Estimated by a model fitted to DFT

orthorhombic perovskite-type YAlO3(100)/Y(0001) interface by ML-r2SCAN+rVV10 (remark: this method failed a lab check: a work of adhesion's change between two substrates) => work of separation 2.02 J/m²
Fm-3m Co2MnSi(111) on Fm-3m KH(100) by ML-r2SCAN+rVV10 (remark: this method failed a lab check: work of separation) => work of separation 1.13 J/m²
Ti3O(10-10) (P-31c)/NbBO4(110) (I41/amd) stack by ML-r2SCAN+rVV10 (remark: this method failed a lab check: work of separation) => work of separation 2.76 J/m²
Re(10-11) (P63/mmc)/RbLuS2(10-11) (R-3m) stack by ML-r2SCAN+rVV10 (remark: this method failed a lab check: work of separation) => work of separation 1.15 J/m²
ScAs(100) (Fm-3m)/LaCu2(0001) (P6/mmm) stack by ML-r2SCAN+rVV10 => work of separation 1.63 J/m²
NbP(001) (I41md)/AgGaSe2(103) (I-42d) stack by ML-r2SCAN+rVV10 (remark: this method failed a lab check: work of separation) => work of separation 2.63 J/m²
Ni2B(101) (I4/mcm)/NbIr(101) (P4/mmm) stack by ML-r2SCAN+rVV10 => work of separation 4.54 J/m²
Cu3Au(110) (Pm-3m)/Al(110) (Fm-3m) stack by ML-r2SCAN+rVV10 => work of separation 2.7 J/m²
Ba4As2O(001) (I4/mmm)/ZnSe(100) (F-43m) stack by ML-r2SCAN+rVV10 => work of separation 1.07 J/m²
SiTe2(0001) (P-3m1)/AgI(100) (F-43m) stack by ML-r2SCAN+rVV10 (remark: this method failed a lab check: work of separation) => work of separation 0.3 J/m²
MgAl2Se4(0001) (R-3m)/BeTe(111)B (F-43m) stack by ML-r2SCAN+rVV10 => work of separation 0.23 J/m²
HoTl(110) (Pm-3m)/Pd2B(010) (Pnnm) stack by ML-r2SCAN+rVV10 => work of separation 2.92 J/m²
TaIr3(111) (Pm-3m)/Pm(0001) (P63/mmc) stack by ML-r2SCAN+rVV10 => work of separation 3.8 J/m²
Sr-terminated cubic perovskite-type SrVO3(001)/Ag(001) interface by ML-r2SCAN+rVV10 (remark: this method has passed no lab check, and failed one on pairs that react) => work of separation 0.86 J/m²
CsS(101) (Immm)/SiO2(100) (I-42d) stack by ML-r2SCAN+rVV10 => work of separation 0.77 J/m²
wurtzite-type AlN(10−10)/NiAl(110) interface by ML-r2SCAN+rVV10 (remark: this method failed its lab check) => work of separation 2.27 J/m²
P63/mmc V2AlC(0001) on Pnma PtGe(001) by ML-r2SCAN+rVV10 => work of separation 3.79 J/m²
P42/mnm CrO2(100) on P4/nmm TmOI(001) by ML-r2SCAN+rVV10 (remark: this method failed a lab check: work of separation) => work of separation 0.28 J/m²
P3121 BaZnO2(01-12) on P4mm BaTiO3(110) by ML-r2SCAN+rVV10 => work of separation 1.76 J/m²
Cr5B3(101) (I4/mcm)/NbRh3(100) (Pm-3m) stack by ML-r2SCAN+rVV10 => work of separation 5.54 J/m²
I4/mmm Pt2Si(112) on I4/mcm Cr5B3(101) by ML-r2SCAN+rVV10 => work of separation 4.01 J/m²
ZrTe2(0001) (P-3m1)/SrNb4O6(001) (P4/mmm) stack by ML-r2SCAN+rVV10 => work of separation 1.05 J/m²
Sc2C(0001) (P-3m1)/VB(010) (Cmcm) stack by ML-r2SCAN+rVV10 => work of separation 3.72 J/m²
TiAl3(112) (I4/mmm)/Gd2BiO2(001) (I4/mmm) stack by ML-r2SCAN+rVV10 => work of separation 2.01 J/m²